Task: estimate the ML-hybrid DFT (HSE06) result for NiCuCa [P21/m].
Answer: predicted electronic band gap 0.00 eV

Task: estimate the ML-hybrid DFT (HSE06) result for VSnIO3F6 [P21].
Answer: predicted electronic band gap 3.93 eV